Machine-learning estimates, not calculations

The Fe_Zr-S_O pair in monoclinic ZrO2 was studied in ML-HSE06 (remark: shallow levels aren't counted), where its transition level above valence band (+6/+5) equals 0.62 eV.

Within surrogate HSE06, B substituting for Hf and a single Be atom replacing Hf side by side in m-HfO2 (remark: shallow levels aren't counted) is found to have a E(0/-1) − E_VBM of 1.29 eV.

Within ML-HSE06, C at an interstitial site and the P-on-Al substitution on neighbouring sites in wurtzite AlN (P63mc) (remark: shallow levels aren't counted) is found to have a thermodynamic charge transition level (+4/+3) from the valence band of 0.62 eV.

Within ML-estimated HSE06, the Be_Al-Mg_Al complex in α-Al2O3 (R-3c) (remark: shallow levels aren't counted) is found to have a +1/0 level, VBM-referenced of 0.69 eV.

Re on Mg's site next to Zr on Mg's site in rock-salt MgO was studied in ML-predicted HSE06 (remark: shallow levels aren't counted), where its transition level above valence band (+5/+4) equals 1.39 eV.

Within ML-HSE06, Co on the C site next to a Zn atom occupying a C site in 3C-SiC (remark: shallow levels aren't counted) is found to have a E(0/-1) − E_VBM of 1.42 eV.

Within estimated HSE06, K at a Ga site beside a Ca_Ga substitution in wurtzite GaN (remark: shallow levels aren't counted) is found to have a position of the +1/0 level above the VBM of 0.43 eV.

Within ML-estimated HSE06, Sr replacing a Hf atom next to interstitial Mn in HfZrO4 (Pc) (an ordered alloy) (remark: shallow levels aren't counted) is found to have a transition level for +4/+3 relative to the VBM of 0.9 eV.

Within surrogate HSE06, interstitial Ni as a nearest neighbour of a single Mo atom replacing In in bixbyite In2O3 (Ia-3) (remark: shallow levels aren't counted) is found to have a location of ε(+4/+3) above the valence band edge of 1.07 eV.

Si on O's site next to Te on O's site in wurtzite ZnO was studied in ML-predicted HSE06 (remark: shallow levels aren't counted), where its ε(+4/+2) above the valence band maximum equals 0.4 eV.

Mo at a B site beside a Ba atom occupying a B site in cubic BAs (F-43m) was studied in ML-predicted HSE06 (remark: shallow levels aren't counted), where its position of the +1/0 level above the VBM equals 0.98 eV.